SiO2/HfO2 (amorphous, oxide dipole layer with Ca/Gd = 75/25) was studied in ML-r2SCAN (remark: a learned potential made the glass; this method failed a lab check; the HfO2 is largely crystalline), where its threshold shift equals -0.78 V.
SiO2/HfO2 (amorphous, oxide dipole layer with Sr/Y = 75/25) was studied in ML-r2SCAN (remark: a learned potential made the glass; this method failed a lab check; the HfO2 is largely crystalline), where its threshold shift equals -1.01 V.
amorphous SiO2/HfO2 with an oxide layer of 50% La and 50% Te was studied in ML-r2SCAN (remark: a learned potential made the glass; this method failed a lab check; the HfO2 is largely crystalline), where its threshold shift equals -0.63 V.
SiO2/HfO2 (amorphous, oxide dipole layer with Nd/Nb = 75/25) was studied in ML-r2SCAN (remark: a learned potential made the glass; this method failed a lab check; the HfO2 is largely crystalline), where its threshold shift equals -0.43 V.
amorphous SiO2/HfO2 with an oxide layer of 50% Gd and 50% Rb was studied in ML-r2SCAN (remark: a learned potential made the glass; this method failed a lab check; the HfO2 is largely crystalline), where its threshold shift equals -1.23 V.
Within ML-r2SCAN, SiO2/HfO2 (amorphous, oxide dipole layer with B/U = 50/50) (remark: a learned potential made the glass; this method failed a lab check; the HfO2 is largely crystalline) is found to have a threshold shift of -0.28 V.
amorphous SiO2/HfO2 with an oxide layer of 50% Li and 50% Zr was studied in ML-r2SCAN (remark: a learned potential made the glass; this method failed a lab check; the HfO2 is largely crystalline), where its threshold shift equals -0.56 V.
SiO2/HfO2 (amorphous, oxide dipole layer with Sr/Pr = 75/25) was studied in ML-r2SCAN (remark: a learned potential made the glass; this method failed a lab check; the HfO2 is largely crystalline), where its threshold shift equals -1.05 V.
SiO2/HfO2 (amorphous, oxide dipole layer with Nb/Te = 75/25) was studied in ML-r2SCAN (remark: a learned potential made the glass; this method failed a lab check; the HfO2 is largely crystalline), where its threshold shift equals -0.48 V.
SiO2/HfO2 (amorphous, oxide dipole layer with Zr/La = 75/25) was studied in ML-r2SCAN (remark: a learned potential made the glass; this method failed a lab check; the HfO2 is largely crystalline), where its threshold shift equals -0.26 V.
Within ML-r2SCAN, a-SiO2/(Ta,Zr)Ox/a-HfO2 (interlayer with Ta:Zr = 50:50 and 10.9×10¹⁴ cations cm⁻²) (remark: a learned potential made the glass; this method failed a lab check; the HfO2 is largely crystalline) is found to have a threshold shift of -0.12 V.
SiO2/HfO2 (amorphous, oxide dipole layer with Ta/Tl = 75/25) was studied in ML-r2SCAN (remark: a learned potential made the glass; this method failed a lab check; the HfO2 is largely crystalline), where its threshold shift equals -0.45 V.
Within ML-r2SCAN, SiO2/HfO2 (amorphous, oxide dipole layer with Ge/V = 75/25) (remark: a learned potential made the glass; this method failed a lab check; the HfO2 is largely crystalline) is found to have a threshold shift of -0.13 V.
Within ML-r2SCAN, a-SiO2/(Dy,W)Ox/a-HfO2 (interlayer with Dy:W = 50:50 and 3.6×10¹⁴ cations cm⁻²) (remark: a learned potential made the glass; this method failed a lab check; the HfO2 is largely crystalline) is found to have a threshold shift of -0.21 V.
SiO2/HfO2 (amorphous, oxide dipole layer with Mo/Mg = 75/25) was studied in ML-r2SCAN (remark: a learned potential made the glass; this method failed a lab check; the HfO2 is largely crystalline), where its threshold shift equals -0.25 V.
Within ML-r2SCAN, amorphous SiO2/HfO2 with an oxide layer of 75% Nb and 25% Bi (remark: a learned potential made the glass; this method failed a lab check; the HfO2 is largely crystalline) is found to have a threshold shift of -0.34 V.
SiO2/HfO2 (amorphous, oxide dipole layer with Sm/Be = 75/25) was studied in ML-r2SCAN (remark: a learned potential made the glass; this method failed a lab check; the HfO2 is largely crystalline), where its threshold shift equals -0.40 V.
a stack with Y oxide between amorphous SiO2 and amorphous HfO2 at a coverage of 3.6×10¹⁴ cations/cm² was studied in ML-r2SCAN (remark: a learned potential made the glass; this method failed a lab check; the HfO2 is largely crystalline), where its threshold shift equals -0.39 V.
SiO2/HfO2 (amorphous, oxide dipole layer with Nb/P = 75/25) was studied in ML-r2SCAN (remark: a learned potential made the glass; this method failed a lab check; the HfO2 is largely crystalline), where its threshold shift equals -0.33 V.
Within ML-r2SCAN, amorphous SiO2/HfO2 with an oxide layer of 75% Al and 25% Sr (remark: a learned potential made the glass; this method failed a lab check; the HfO2 is largely crystalline) is found to have a threshold shift of -0.29 V.
SiO2/HfO2 (amorphous, oxide dipole layer with Pa/Ga = 75/25) was studied in ML-r2SCAN (remark: a learned potential made the glass; this method failed a lab check; the HfO2 is largely crystalline), where its threshold shift equals -0.13 V.
amorphous SiO2/HfO2 with an oxide layer of 50% P and 50% Li was studied in ML-r2SCAN (remark: a learned potential made the glass; this method failed a lab check; the HfO2 is largely crystalline), where its threshold shift equals -0.74 V.
Within ML-r2SCAN, SiO2/HfO2 (amorphous, oxide dipole layer with Ba/Sn = 50/50) (remark: a learned potential made the glass; this method failed a lab check; the HfO2 is largely crystalline) is found to have a threshold shift of -0.80 V.
SiO2/HfO2 (amorphous, oxide dipole layer with Ac/Ra = 50/50) was studied in ML-r2SCAN (remark: a learned potential made the glass; this method failed a lab check; the HfO2 is largely crystalline), where its threshold shift equals -0.86 V.
Within ML-r2SCAN, SiO2/HfO2 (amorphous, oxide dipole layer with Ta/Li = 75/25) (remark: a learned potential made the glass; this method failed a lab check; the HfO2 is largely crystalline) is found to have a threshold shift of -0.49 V.
SiO2/HfO2 (amorphous, oxide dipole layer with Ag/Pr = 75/25) was studied in ML-r2SCAN (remark: a learned potential made the glass; this method failed a lab check; the HfO2 is largely crystalline), where its threshold shift equals -0.89 V.
Within ML-r2SCAN, SiO2/HfO2 (amorphous, oxide dipole layer with Mg/Sn = 50/50) (remark: a learned potential made the glass; this method failed a lab check; the HfO2 is largely crystalline) is found to have a threshold shift of -0.16 V.
SiO2/HfO2 (amorphous, oxide dipole layer with Nb/Ge = 75/25) was studied in ML-r2SCAN (remark: a learned potential made the glass; this method failed a lab check; the HfO2 is largely crystalline), where its threshold shift equals -0.19 V.
a-SiO2/(Ga,Sm)Ox/a-HfO2 (interlayer with Ga:Sm = 50:50 and 3.6×10¹⁴ cations cm⁻²) was studied in ML-r2SCAN (remark: a learned potential made the glass; this method failed a lab check; the HfO2 is largely crystalline), where its threshold shift equals -0.25 V.
Within ML-r2SCAN, SiO2/HfO2 (amorphous, oxide dipole layer with Ba/Al = 75/25) (remark: a learned potential made the glass; this method failed a lab check; the HfO2 is largely crystalline) is found to have a threshold shift of -1.08 V.
amorphous SiO2/HfO2 with an oxide layer of Nd was studied in ML-r2SCAN (remark: a learned potential made the glass; this method failed a lab check; the HfO2 is largely crystalline), where its threshold shift equals -0.57 V.
SiO2/HfO2 (amorphous, oxide dipole layer with La/Zr = 50/50) was studied in ML-r2SCAN (remark: a learned potential made the glass; this method failed a lab check; the HfO2 is largely crystalline), where its threshold shift equals -0.40 V.